Calculated results with some random noise added

At the approximate HSE06 level, substitutional N on the O site next to the Ge_La substitutional defect in hexagonal La2O3 (remark: some electrons of Ge_La–N_O(-4) may be the host's own) shows a fixed-charge binding energy (q = -4) of 0.39 eV.

According to approximate HSE06, the Al_Si-P_C pair in 4H-SiC in P63mc has a binding energy when E_F lies at mid-gap of 0.49 eV.

At the approximate HSE06 level, the Al_Zn-H_i complex in cubic ZnTe shows an energy released by the reaction Al_Zn(+1) + H_i(+1) → Al_Zn–H_i(+2) of -0.5 eV.

According to approximate HSE06, a nearest-neighbor pair of an extra, interstitial N atom and an Y_Al substitution in wurtzite AlN in P63mc has a binding energy (positive if they attract) (Y_Al(0) + N_i(0) → Y_Al–N_i(0)) of 0.37 eV.

According to approximate HSE06, the Al-on-Si substitution in the first coordination shell of B occupying one Si site in α-quartz SiO2 has a binding energy (positive if they attract) (Al_Si(-1) + B_Si(0) → Al_Si–B_Si(-1)) of 0.87 eV.

According to approximate HSE06, the nearest-neighbour pair of Mg at a site normally held by Zn and the In vacancy in InGaZnO4 in P2/m (an ordered alloy) (remark: the host may rearrange around Mg_Zn–v_In(0); Mg_Zn–v_In can rearrange into a lower defect; the host may rearrange around v_In(0)) has a binding energy with pair and constituents neutral of -0.2 eV.

According to approximate HSE06, a complex of a single C atom replacing N and Sn at a site normally held by Ga at nearest-neighbour separation in wurtzite GaN has a neutral binding energy of 3.12 eV.

At the approximate HSE06 level, a P atom occupying a Ge site next to a missing Ge atom in germanium shows a binding energy (positive if they attract) (P_Ge(+1) + v_Ge(-1) → P_Ge–v_Ge(0)) of 0.93 eV.